Estimates from a network trained on simulations for materials that may not exist

Calculations on NaLiS$_3$ (P$\bar{1}$) with ML-r2SCAN yield an electronic dielectric permittivity ε$_{el}$ (r2SCAN meta-GGA) of 4.5.

Calculations on ZnF2 (Fm-3m) with ML-HSE06 yield an ε$_∞$ of 2.4.

With ML-r2SCAN and r2SCAN+rVV10, we obtain for Rb3SbTe3Se (Aem2) an ε$_∞$ of 4.9.

With ML-HSE06, on the structure from r2SCAN+U, we obtain for MgFeSb$_2$As$_2$O$_{12}$ (P1) an ion-clamped dielectric constant from the HSE06 hybrid functional of 3.8.

With ML-r2SCAN+U and HSE06, we obtain for Li$_7$Ni$_8$RhF$_{27}$ (Cmmm) an ε$_∞$ of 2.4.

With ML-HSE06, we obtain for C$_7$H$_{15}$NO$_3$ (P2$_1$) an ε$_∞$ of 2.3.

With ML-r2SCAN, we obtain for BaZrSi$_2$O$_7$ (Cm) an ε$_∞$ of 3.2.

Calculations on Zn$_3$In$_3$TeAs$_3$Se$_2$ (Pmn2$_1$) with ML-r2SCAN and HSE06 yield an ε$_∞$ of 8.

With ML-HSE06, we obtain for CaCo$_3$O$_6$ (C2/m) an ε$_∞$ of 5.2.

With ML-r2SCAN and r2SCAN+rVV10, we obtain for CaBr2·6H2O (P321) an ε$_∞$ of 2.6.

With ML-HSE06, we obtain for Sr$_2$CaMn$_3$F$_{12}$ (Pmn2$_1$) an ε$_∞$ of 2.2.

With ML-r2SCAN and r2SCAN+rVV10, we obtain for Zn4Cd5Te6Se3 (Imm2) an ε$_∞$ of 7.4.